Estimates, from a fitted model

For each compound: ML-estimated band gap [eV]; ML-estimated Debye temperature θ_D [K]; ML-estimated maximum zone-centre phonon frequency [cm-1]
Mn0.1Sn0.9Se2 | 1.14 180 249
Pb$_{0.93}$Hg$_{0.07}$Se (Fm$\bar{3}$m) | 0.22 160 51.0
Ca1 I3 Rb1 | 4.98 120 179
Zn$_{3.94}$Mg$_{0.06}$Sb$_3$ | 0.73 220 217
Cu$_{0.55}$Ga$_{0.6}$Ge$_{0.4}$S$_2$ | 2.46 330 399
Al2 Se1 Sn1 (I$\bar{4}$2d) | 1.51 300 360
Na$_5$AgSn$_{0.4}$Ge$_{1.6}$S$_7$ (C2/c) | 2.73 240 432
As1 Na3 Se11 Ta2 | 1.56 170 316